Estimates, from a fitted model

Columns: ML-estimated band-gap energy [eV]; ML-estimated bulk modulus [GPa]; ML-estimated static dielectric constant; ML-estimated Debye temperature θ_D [kelvins]; ML-estimated thermal conductivity λ [W/(m K)]
Te8O3 is 1.00, 24.3, 32.8, 170, 1.7
As5Ba3S10 (P21, monoclinic) is 2.44, 22.5, 12.8, 210, 0.9
K2Al3AgS6 is 3.40, 30.4, 7.9, 263, 1.0
Rb0.4Cs0.6Cl (Fm-3m, cubic) is 8.06, 16.3, 5.7, 148, 0.9
RuP3 is 0.75, 165, 18.7, 571, 22
Sr3CuN2O is 0.99, 79, 17.8, 338, 2.2
Sb3.08Te1.94S0.92Se0.06 is 0.45, 37.5, 102, 180, 0.59
KCd4Al5S12 is 3.26, 36.5, 9.0, 262, 1.4
Cu2Zn0.52Co0.48SnS4 is 1.29, 71, 11.7, 294, 2.2
CeBe3N3 is 2.07, 165, 21.1, 725, 9
Al0.61Ga0.39N (F-43m, cubic) is 4.70, 206, 8.9, 770, 43
CsTi0.19W1.81O6 is 3.26, 77, 25.4, 291, 1.6
TaTeH6Re2Cl5 is 2.51, 17.1, 5.7, 161, 1.4
Na2HfPbS4 is 1.91, 45.7, 37.4, 245, 1.0
Sn0.9824Te0.97O0.03 (Fm-3m, cubic) is 0.23, 38.3, 180, 200, 3.4
Rb2Mg5As4 is 1.56, 33.3, 12.1, 288, 2.7